Machine-learning estimates, not calculations

Calculations on the Re_Hf-S_O pair in monoclinic HfO2 with ML-estimated HSE06 yield a stabilization energy of the pair in Re_Hf(+3) + S_O(0) → Re_Hf–S_O(+3) of 0.61 eV.